Surrogate-model predictions for known or invented materials.

cubic ordered InSb₀.₇₅P₀.₂₅ (P4̄3m) was studied in ML-r2SCAN+rVV10, where its bulk elastic modulus equals 50 GPa. I-42m Cu2CdSnS4(001) on Cmcm Gd3NbO7(010) was studied in ML-r2SCAN+rVV10 with HSE06 band edges (remark: 4f levels left out), where its valence band offset (film relative to the substrate) equals 1.6 eV. Within ML-HSE06 with spin–orbit coupling, In0.9375Al0.0625As0.1875P0.8125/In0.125Al0.875As0.5625Sb0.4375 on InAs0.5625P0.4375(001) (remark: this method failed a lab check) is found to have a conduction band offset (second layer relative to the first layer) of 0.7 eV. Within ML-r2SCAN meta-GGA, hexagonal NdGaO₃ (P6₃cm) is found to have a shear modulus μ of 68 GPa. Within ML-r2SCAN+rVV10, Fm-3m TiC(100) on P4/nmm LaSF(001), fit 2 (remark: this method failed a lab check) is found to have an interfacial work of separation of 0.7 J/m². Within ML-r2SCAN+rVV10, a Cu(111) coating on YF₃(001) (remark: this method failed a lab check) is found to have an interfacial work of separation of 0.6 J/m². Within ML-r2SCAN meta-GGA, WC on N-terminated diamond(111) is found to have a γ_int of 5.1 J/m². tetragonal ErTi₂B₂ (I4/mmm) was studied in ML-r2SCAN meta-GGA, where its electrical resistivity at 300 K equals 29 μΩ-cm. Se on Hg's site in MgHg2Se3 (Imm2) was studied in ML-HSE06 hybrid DFT (remark: further charges may be stable), where its ε(1+/0) − E_v equals 0.4 eV. Within ML-r2SCAN meta-GGA, orthorhombic ordered Ba₀.₂₅Ca₁.₇₅InGaSe₅ (Ima2) is found to have a static dielectric constant κ of 16. Within ML-RPBE, a monoclinic Ta₂Ti₃S₈(312) slab (C2/m) is found to have a RPBE adsorption energy of H of 0.3 eV. Within ML-r2SCAN with HSE06 band edges, a Zr₂Pd/4H-SiC(0001) Schottky contact (remark: this method failed a lab check) is found to have an n-SBH of 1.1 eV. AlGaSb (50% Al)/In₀.₃₁₂₅Al₀.₆₈₇₅As₀.₈₁₂₅P₀.₁₈₇₅, strained to GaAs (001) was studied in ML-HSE06 with spin–orbit coupling (remark: this method failed a lab check), where its valence band offset (first layer relative to the second layer) equals 1.3 eV. Within an ML model of a dielectric-dependent hybrid with spin–orbit coupling, SrZr₀.₅Sn₀.₅O₃/La₀.₅Bi₀.₅ScO₃, strained to GdAlO₃ (001) (remark: this method failed a lab check) is found to have a conduction band offset (second layer relative to the first layer) of -1.6 eV. The (101) surface of AgTiGaO4 (Imma) (from the bulk band edges) was studied in ML-HSE06 hybrid DFT, where its ionization potential (IP) equals 5.7 eV. Within ML-HSE06 with spin–orbit coupling, In₀.₇₅Al₀.₂₅As₀.₇₅Sb₀.₂₅/InGaP (93.75% In), strained to In₀.₁₂₅Ga₀.₈₇₅As (001) (remark: this method failed a lab check) is found to have a conduction band offset (second layer relative to the first layer) of 0.0 eV. Within ML-HSE06 with spin–orbit coupling, Al0.5Ga0.5Sb/CdSe on InP(001) (remark: this method failed a lab check) is found to have a valence band offset (first layer relative to the second layer) of 1.4 eV. Within ML-r2SCAN meta-GGA, a tetragonal Mg₃TiIr₄(112) slab (P4/mmm) is found to have a surface energy γ of 2.2 J/m². Within ML-r2SCAN meta-GGA, an isolated Ni impurity in face-centered tetragonal In is found to have a solution energy referenced to the solute's elemental chemical potential of 0.9 eV. Within ML-r2SCAN+rVV10, monoclinic KSc₂PaTl₂S₇ (C2/m) is found to have a bulk elastic modulus of 41 GPa. an Ag(001) coating on YAlO₃(010) was studied in ML-r2SCAN+rVV10 with HSE06 band edges, where its n-SBH equals 4.2 eV. a-B₁₅.₁Ti₁₁.₇Si₁₀.₉O₅₁.₁N₁₁.₂ was studied in ML-r2SCAN+rVV10 (remark: a learned potential made the glass), where its formation energy equals -2.5 eV per atom. Within ML-r2SCAN and r2SCAN+rVV10, LiAgCdGeS4 (I-4) is found to have a static dielectric constant κ of 8. amorphous Sb9Sn4Te87 was studied in ML-r2SCAN+rVV10 (remark: a learned potential made the glass), where its gravimetric density equals 5.9 g/cm3.